Predictions of a model fitted to DFT for real and hypothetical materials (not calculations):

Formula; Symmetry; Functional; Plasma frequency [eV]
KNb₂PS₂; P6₃/mmc; ML-DFT-r2SCAN; 2.35
Sr₃Ir; Cmcm; ML-r2SCAN+rVV10; 2.60
Y₅Ga₁₆Mo₁₅Au₄; Cmc2₁; ML-DFT-r2SCAN; 1.74
Zr₂Ti₃Fe₈Rh₅W₂; I4̄2m; ML-DFT-r2SCAN; 2.59
Ag₆TeSeS₂; I4̄3m; ML-r2SCAN+rVV10; 1.93
Li₂BaGa₃; Cmcm; ML-DFT-r2SCAN; 2.89
Fe₆Ir₂C; P3̄m1; ML-DFT-r2SCAN; 3.46
CaTi₃Al₃Ag; P2/m; ML-DFT-r2SCAN; 2.14
AgGa3BiO6; R-3c; ML-DFT-r2SCAN; 2.09
Au₄Pt₃; I4/mmm; ML-DFT-r2SCAN; 6.65
SrZr₄NbAl₈Pt₂; P31m; ML-DFT-r2SCAN; 2.43
LaMnCu₁₄; Amm2; ML-DFT-r2SCAN; 3.51